## trigonal Ba4Mg2Zn (space group P-3, No. 147)
ML-r2SCAN, quasi-harmonic to first order results
mean linear thermal expansion at 300 K by r2SCAN: 21.5 10⁻⁶/K

## tetragonal Y2Ag (space group P4/mmm, No. 123)
ML-r2SCAN, quasi-harmonic to first order results
mean linear thermal expansion at 300 K by r2SCAN: 11.5 10⁻⁶/K

## orthorhombic Tl2VO5(OH) (space group Pmn2_1, No. 31)
ML-r2SCAN, quasi-harmonic to first order results
mean linear thermal expansion at 300 K by r2SCAN: 11.1 10⁻⁶/K

## tetragonal strontium orthotitanate (space group I4/mmm, No. 139)
ML-r2SCAN, quasi-harmonic to first order results
mean linear thermal expansion at 300 K by r2SCAN: 11.4 10⁻⁶/K

## Ce3CoGe3 (space group Imm2)
ML-r2SCAN, quasi-harmonic to first order results
mean linear thermal expansion at 300 K by r2SCAN: 11.9 10⁻⁶/K

## hexagonal Nb3LiB8 (space group P6/mmm, No. 191)
ML-r2SCAN, quasi-harmonic to first order results
mean linear thermal expansion at 300 K by r2SCAN: 6.4 10⁻⁶/K

## monoclinic Y4Si3S12 (space group P2_1/c, No. 14)
ML-r2SCAN+rVV10, quasi-harmonic to first order results
mean linear thermal expansion at 300 K by r2SCAN: 9.6 10⁻⁶/K

## SmRuIrSi2 (space group I-4m2)
ML-r2SCAN, quasi-harmonic to first order results
mean linear thermal expansion at 300 K by r2SCAN: 7.2 10⁻⁶/K

## orthorhombic Al2SnO5 (space group Pnma, No. 62)
ML-r2SCAN, quasi-harmonic to first order results
mean linear thermal expansion at 300 K by r2SCAN: 3.8 10⁻⁶/K

## monoclinic Lu4ZnCo2Ru (space group Pc, No. 7)
ML-r2SCAN, quasi-harmonic to first order results
mean linear thermal expansion at 300 K by r2SCAN: 10.6 10⁻⁶/K

## orthorhombic La3MoN (space group Cmcm, No. 63)
ML-r²SCAN results
mean linear thermal expansion at 300 K: 9.8 ppm/K

## rhombohedral SiBi4Te4 (space group R-3m, No. 166)
ML-r2SCAN+rVV10 results
mean linear thermal expansion at 300 K: 14.6 ppm/K